Note: every value here is a machine-learned estimate of the named method's result; none was calculated or measured. Some random noise has been added.

We consider interstitial S at the plane of contact between TiB2 and Si(111) (remark: an idealized interface), for which the ML-predicted r2SCAN interface segregation energy (referenced to the dopant inside the semiconductor, negative if the best interface site attracts it) is -1.8 eV.
Estimated best-site segregation energy for the ErSb/SiGe(110) heterointerface hosting an interstitial Li atom (remark: an idealized interface) (ML-predicted r2SCAN): about -1.05 eV.
At the ML-predicted r2SCAN level, the segregation energy (energy change on moving the dopant from inside the semiconductor to its most stable interface site) for the Ga-on-Si substitution at an interface site in the Sb/Si(110) stack (remark: an idealized interface) is -0.6 eV.
In the ML-predicted r2SCAN description of interstitial Mo sitting between the CoSi film and the Si(111) surface (remark: an idealized interface), the interface segregation energy (lowest-energy interface site minus semiconductor bulk site) is -1.7 eV.
If you need the minimum segregation energy (interface minus semiconductor interior, at the most favourable site) for RhGe on Ge(001) with Mn at an interstitial site at the interface (remark: an idealized interface), ML-predicted r2SCAN gives about -2.8 eV.
The ML-predicted r2SCAN result for the segregation energy (final minus initial energy as the dopant leaves the semiconductor interior for the best interface site) of the Sc interstitial located at the Si(111)/Mo3Si boundary (remark: an idealized interface) is about -1.9 eV.
